Machine-learning estimates, not calculations

hexagonal titanium diboride (101̄1) on B2 VTc (110) was studied in ML-predicted r2SCAN+rVV10, where its separation work equals 5.2 J/m². P63/mmc Al5C3N(0001) on Cmc21 BaMgF4(010) was studied in ML-predicted r2SCAN+rVV10, where its separation work equals 0.6 J/m². I-4 Ni3P(110) on Fm-3m LaSe(100) was studied in ML-predicted r2SCAN+rVV10, where its separation work equals 1.93 J/m². Within ML-predicted r2SCAN+rVV10, P42/mnm MoO2(001) on Fm-3m Co2FeSi(111) is found to have a separation work of 3.16 J/m². cubic praseodymium hexaboride (111) on cubic Ni₃Ge (111) was studied in ML-predicted r2SCAN+rVV10, where its separation work equals 2.5 J/m². the titanium nitride (110)–copper (001) interface was studied in ML-predicted r2SCAN+rVV10 (remark: this method has passed no lab check, and failed one on pairs that react), where its ideal work of separation (W_sep) equals 2.89 J/m². P6422 TaSi2(0001) on P63/mcm Zr5Al3C(0001) was studied in ML-predicted r2SCAN+rVV10, where its separation work equals 3.77 J/m². orthorhombic V₃B₄ (001) on trigonal Ag₂BaS₂ (101̄1) was studied in ML-predicted r2SCAN+rVV10 (remark: this method failed a lab check: work of separation), where its separation work equals 1.58 J/m². hexagonal tantalum disilicide (0001) on β-Ta₂N (101̄0) was studied in ML-predicted r2SCAN+rVV10, where its separation work equals 4.25 J/m². orthorhombic CaAg (001) on tetragonal RuIn₃ (101) was studied in ML-predicted r2SCAN+rVV10 (remark: this method failed a lab check: work of separation), where its separation work equals 1.78 J/m². Within ML-predicted r2SCAN+rVV10, rhombohedral Ti₈C₅ (011̄2) on orthorhombic diniobium carbide (100) is found to have a separation work of 2.91 J/m². P-6m2 WN(10-10) on I41/amd YSi2(101) was studied in ML-predicted r2SCAN+rVV10, where its separation work equals 1.57 J/m². Within ML-predicted r2SCAN+rVV10, hexagonal Ta₂GaC (0001) on tetragonal Hf₂Ge (112) is found to have a separation work of 4.45 J/m². Within ML-predicted r2SCAN+rVV10, hexagonal Zr₅Al₃C (0001) on indium monoselenide (0001) (P6̄m2) (remark: this method failed a lab check: work of separation) is found to have a separation work of 1.73 J/m². Within ML-predicted r2SCAN+rVV10, α-V₂C (110) on CrB-type tantalum monoboride (010) is found to have a separation work of 5.34 J/m². Within ML-predicted r2SCAN+rVV10, bcc sodium (110) on hexagonal gallium nitride (112̄0) (remark: this method failed a lab check: work of separation) is found to have a separation work of 0.92 J/m². fcc aluminum (110) on cubic strontium fluoride (110) was studied in ML-predicted r2SCAN+rVV10 (remark: this method failed a lab check: work of separation), where its separation work equals 0.62 J/m². Within ML-predicted r2SCAN+rVV10, tetragonal Zr₃Ge (100) on anti-ThCr2Si2-type Gd₂BiO₂ (001) is found to have a separation work of 2.98 J/m². cubic Pd₃Sn (111) on cubic cobalt aluminate (111) was studied in ML-predicted r2SCAN+rVV10 (remark: this method failed a lab check: work of separation), where its separation work equals 1.33 J/m². Within ML-predicted r2SCAN+rVV10, cubic scandium monoselenide (100) on zinc-blende zinc telluride (100) (remark: this method failed a lab check: work of separation) is found to have a separation work of 0.52 J/m². L12 VRh₃ (100) on CaCu5-type ThIr₅ (0001) was studied in ML-predicted r2SCAN+rVV10, where its separation work equals 5.74 J/m². Fm-3m NbC(100) on R-3m RbTmS2(10-11) was studied in ML-predicted r2SCAN+rVV10 (remark: this method failed a lab check: work of separation), where its separation work equals 0.5 J/m². Im-3 IrAs3(110) on F-43m TiCoSb(110) was studied in ML-predicted r2SCAN+rVV10, where its separation work equals 2.79 J/m². CsCl-type SmRh (100) on β-Mo₂N (101) was studied in ML-predicted r2SCAN+rVV10, where its separation work equals 4.71 J/m². Within ML-predicted r2SCAN+rVV10, hexagonal beryllium (0001) on cubic zinc gallate (110) (remark: this method failed a lab check: work of separation) is found to have a separation work of 1.85 J/m². Within ML-predicted r2SCAN+rVV10, orthorhombic Ru₂Si (100) on fcc lead (100) is found to have a separation work of 2.56 J/m². cubic AuZn (100) on tetragonal yttrium tetraboride (001) was studied in ML-predicted r2SCAN+rVV10, where its separation work equals 2.96 J/m². Within ML-predicted r2SCAN+rVV10, orthorhombic dimolybdenum carbide (101) on monoclinic vanadium pentoxide (001) (remark: this method failed a lab check: work of separation) is found to have a separation work of 3.17 J/m². I4/mmm SrO2(001) on F-43m AlP(100) was studied in ML-predicted r2SCAN+rVV10, where its separation work equals 1.49 J/m². hexagonal beryllium oxide (101̄0) on stannite silver zinc tin sulfide (110) was studied in ML-predicted r2SCAN+rVV10, where its separation work equals 0.37 J/m². cubic cesium fluoride (100) on rhombohedral potassium lanthanum sulfide (101̄4) was studied in ML-predicted r2SCAN+rVV10, where its separation work equals 0.63 J/m². cementite-type Cr₃C (010) on D0a TaNi₃ (100) was studied in ML-predicted r2SCAN+rVV10, where its separation work equals 5.58 J/m².